Machine-learning estimates, not calculations

{"compound": "Mg(0001) bonded to NiSi(210)", "method": "estimated r2SCAN+rVV10", "remark": "this method has passed no lab check, and failed one on pairs that react", "ideal work of separation (W_sep) [J m-2]": 2.2}